Compound; Symmetry; Functional; Elastic tensor component C13 [GPa]
Sr2Fe4CuSb3; P-4m2, No. 115; ML-r²SCAN; 51
Ba2SnTe2S2; P2_1/m, No. 11; ML-r2SCAN+rVV10; 21
HgCd3Ga; P21/m; ML-r²SCAN; 40
Hf2Si3; Pmmn, No. 59; ML-r²SCAN; 83
Ca2NiMoO6; P-1, No. 2; ML-r2SCAN+U; 112
α-Lu2Si2O7; -; ML-r²SCAN; 96
HfPdGe; I4/mmm, No. 139; ML-r²SCAN; 111
Ba3ZnTa2O9; P2_1, No. 4; ML-r²SCAN; 83
ScNi2Ge; P6_222, No. 180; ML-r²SCAN; 105
Ag6SiSb; P4/mmm; ML-r²SCAN; 82
Sc4SnTe2S; P2/m, No. 10; ML-r2SCAN+rVV10; 52
Ti5Al; P-1, No. 2; ML-r²SCAN; 63